Estimated by a model fitted to DFT

Within ML-r2SCAN+rVV10, Fm-3m Cu(111) on F-43m AlSb(111)A (remark: this method failed a lab check: work of separation) is found to have an ideal work of separation (W_sep) of 1.8 J/m².